Machine-learning estimates, not calculations

| crystal | system | method | Fermi-level-dependent binding energy at mid-gap [eV] |
|---|---|---|---|
| zinc-blende InP | Ag occupying one In site and a single Mn atom replacing In on neighbouring sites | ML-HSE06 | 0.01 |